Output of a DFT surrogate for known or invented materials:

With ML-r2SCAN meta-GGA, we obtain for melt-quenched amorphous Si–Al–Y–O–N (16.4 at.% Si, 16 at.% Al, 6.6 at.% Y, 49.4 at.% O and 11.6 at.% N) (remark: a learned potential made the glass) a predicted E_g (with band tails) of 3.67 eV. With ML-HSE06 hybrid DFT, we obtain for melt-quenched amorphous Si22.3Ti11O66.7 (remark: a learned potential made the glass) a predicted E_g (with band tails) of 4.77 eV. Calculations on melt-quenched amorphous GeAsSe (atomic ratio Ge:As:Se = 6:44:50) with ML-r2SCAN+D3 (remark: a learned potential made the glass) yield a predicted band gap (tail states excluded) of 1.65 eV. Calculations on melt-quenched amorphous Si–Al–O–N (31.6 at.% Si, 6.9 at.% Al, 36.8 at.% O and 24.6 at.% N) with ML-HSE06 hybrid DFT (remark: a learned potential made the glass) yield a predicted E_g (with band tails) of 4.66 eV. With ML-HSE06 hybrid DFT, we obtain for melt-quenched amorphous Ta18.2Si9Al3.7O69.1 (remark: a learned potential made the glass) a predicted E_g (with band tails) of 4.83 eV. With ML-HSE06 hybrid DFT, we obtain for melt-quenched amorphous Si–Y–O–N (33.2 at.% Si, 1.7 at.% Y, 57.3 at.% O and 7.8 at.% N) (remark: a learned potential made the glass) a predicted E_g (with band tails) of 5.04 eV. Calculations on amorphous Si85Mg15 oxynitride with 24% N with ML-r2SCAN meta-GGA (remark: a learned potential made the glass) yield a predicted E_g (with band tails) of 3.72 eV. With ML-r2SCAN+D3, we obtain for melt-quenched amorphous GaSbTeS (atomic ratio Ga:Sb:Te:S = 38:6:38:18) (remark: a learned potential made the glass) a predicted band gap (tail states excluded) of 1.49 eV. Calculations on melt-quenched amorphous GeAsS (atomic ratio Ge:As:S = 11:18:71) with ML-HSE06 hybrid DFT (remark: a learned potential made the glass) yield a predicted band gap (tail states excluded) of 2.99 eV. Calculations on amorphous As10Ge5S85 with ML-r2SCAN+D3 (remark: a learned potential made the glass) yield a predicted band gap (tail states excluded) of 2.37 eV. Calculations on amorphous Ta43Si33Al24 oxide with ML-r2SCAN meta-GGA (remark: a learned potential made the glass) yield a predicted E_g (with band tails) of 3.74 eV. With ML-HSE06 hybrid DFT, we obtain for melt-quenched amorphous Al28.8Y11.2O60 (remark: a learned potential made the glass) a predicted E_g (with band tails) of 5.24 eV. With ML-r2SCAN meta-GGA, we obtain for melt-quenched amorphous Si–Mg–O–N (34.5 at.% Si, 3.8 at.% Mg, 39.5 at.% O and 22.2 at.% N) (remark: a learned potential made the glass) a predicted E_g (with band tails) of 3.59 eV. With ML-r2SCAN meta-GGA, we obtain for melt-quenched amorphous Al–Si–Sr–O–N (20.5 at.% Al, 16.2 at.% Si, 2.8 at.% Sr, 49.6 at.% O and 10.9 at.% N) (remark: a learned potential made the glass) a predicted E_g (with band tails) of 3.57 eV. With ML-r2SCAN meta-GGA, we obtain for melt-quenched amorphous Al18Ta14.5Mg2.1O65.4 (remark: a learned potential made the glass) a predicted E_g (with band tails) of 3.83 eV. Calculations on melt-quenched amorphous SbTeS (atomic ratio Sb:Te:S = 31:24:45) with ML-r2SCAN+D3 (remark: a learned potential made the glass) yield a predicted band gap (tail states excluded) of 1.14 eV. Calculations on amorphous Si63Mg22Al15 oxide with ML-HSE06 hybrid DFT (remark: a learned potential made the glass) yield a predicted E_g (with band tails) of 5.58 eV. With ML-r2SCAN meta-GGA, we obtain for melt-quenched amorphous Si18.6Al11.8Sc3.2Ti2.2O64.2 (remark: a learned potential made the glass) a predicted E_g (with band tails) of 3.40 eV. With ML-HSE06 hybrid DFT, we obtain for melt-quenched amorphous Si26.1Y5.6La3.1O65.2 (remark: a learned potential made the glass) a predicted E_g (with band tails) of 5.88 eV. Calculations on melt-quenched amorphous Si–La–Ti–O–N (21.1 at.% Si, 14.9 at.% La, 3.1 at.% Ti, 40.8 at.% O and 20.1 at.% N) with ML-HSE06 hybrid DFT (remark: a learned potential made the glass) yield a predicted E_g (with band tails) of 3.68 eV. With ML-HSE06 hybrid DFT, we obtain for melt-quenched amorphous SiSbTeS (atomic ratio Si:Sb:Te:S = 9:23:55:13) (remark: a learned potential made the glass) a predicted band gap (tail states excluded) of 1.52 eV. Calculations on melt-quenched amorphous GaGeSbS (atomic ratio Ga:Ge:Sb:S = 12:18:11:59) with ML-HSE06 hybrid DFT (remark: a learned potential made the glass) yield a predicted band gap (tail states excluded) of 2.52 eV. Calculations on amorphous As86Ta14 oxide with ML-r2SCAN meta-GGA (remark: a learned potential made the glass) yield a predicted E_g (with band tails) of 3.30 eV. With ML-r2SCAN meta-GGA, we obtain for melt-quenched amorphous Si–Y–O–N (26.5 at.% Si, 9.3 at.% Y, 58.4 at.% O and 5.8 at.% N) (remark: a learned potential made the glass) a predicted E_g (with band tails) of 4.08 eV. With ML-r2SCAN+D3, we obtain for melt-quenched amorphous SiSbTeSe (atomic ratio Si:Sb:Te:Se = 16:13:43:28) (remark: a learned potential made the glass) a predicted band gap (tail states excluded) of 1.35 eV. With ML-HSE06 hybrid DFT, we obtain for amorphous Si66Mg18Sc16 oxynitride with 17% N (remark: a learned potential made the glass) a predicted E_g (with band tails) of 4.61 eV. With ML-HSE06 hybrid DFT, we obtain for melt-quenched amorphous Si–Sc–O–N (28.4 at.% Si, 9.5 at.% Sc, 44.8 at.% O and 17.4 at.% N) (remark: a learned potential made the glass) a predicted E_g (with band tails) of 4.36 eV. With ML-HSE06 hybrid DFT, we obtain for melt-quenched amorphous Sr38.9Si7.4O53.7 (remark: a learned potential made the glass) a predicted E_g (with band tails) of 4.10 eV. Calculations on melt-quenched amorphous Ge–Al–Y–O–N (27.4 at.% Ge, 8.5 at.% Al, 2.7 at.% Y, 41.2 at.% O and 20.3 at.% N) with ML-HSE06 hybrid DFT (remark: a learned potential made the glass) yield a predicted E_g (with band tails) of 3.71 eV. With ML-HSE06 hybrid DFT, we obtain for melt-quenched amorphous Si–Ta–O–N (21 at.% Si, 11.8 at.% Ta, 58.4 at.% O and 8.7 at.% N) (remark: a learned potential made the glass) a predicted E_g (with band tails) of 3.86 eV. Calculations on melt-quenched amorphous Si–Al–O–N (27.4 at.% Si, 9.6 at.% Al, 50.4 at.% O and 12.6 at.% N) with ML-r2SCAN meta-GGA (remark: a learned potential made the glass) yield a predicted E_g (with band tails) of 3.98 eV. With ML-r2SCAN+D3, we obtain for non-crystalline silicon-antimony-tellurium (30 at.% Si, 33 at.% Sb and 37 at.% Te) (remark: a learned potential made the glass) a predicted band gap (tail states excluded) of 1.06 eV.